According to ML-r2SCAN+rVV10, rhombohedral Sr2Pb4(OH)2S5 in R-3m has an electron effective mass m* of 0.37 m_e. According to ML-DFT (r2SCAN), rhombohedral LiH3Cl4 in R-3c has an electron effective mass m* of 0.53 m_e. According to ML-DFT (r2SCAN), Ca2SiSO3 in Fd-3m has an electron effective mass m* of 0.45 m_e. According to ML-r2SCAN+rVV10, Sn2Se3S in Pm has an electron effective mass m* of 0.43 m_e. At the ML-r2SCAN+rVV10 level, triclinic C7H3O2N2Cl in P-1 shows an electron effective mass m* of 5.7 m_e. At the ML-DFT (r2SCAN) level, LiScHfS4 in Imma shows an electron effective mass m* of 0.52 m_e. At the ML-DFT (r2SCAN) level, double perovskite Ba2ScSbO6 shows an electron effective mass m* of 0.59 m_e. According to ML-r2SCAN+rVV10, triclinic TlZnPOF6 in P-1 has an electron effective mass m* of 1.07 m_e.